Estimates, from a fitted model

For each compound: ML-estimated band gap E_g [electronvolts]; ML-estimated characteristic Debye temperature [K]; ML-estimated thermal conductivity k [W/(cm K)]
Cd0.4Hg0.6C4N6 (P21/c) = 3.85 194 0.0254
Na0.2K0.8SbSe2 = 1.56 161 0.0071
Sm$_{0.77}$Gd$_{0.23}$ScO$_3$ = 5.58 519 0.0218
K$_3$Sb$_2$Br$_9$ = 2.48 141 0.00407
CoPbS2O8 = 3.91 362 0.0206
Mo0.25W0.75O2 (P63/mmc) = 0.96 472 0.145
InZnAsO = 1.00 271 0.0454
CaNb$_2$La$_2$O$_9$ = 4.09 435 0.0122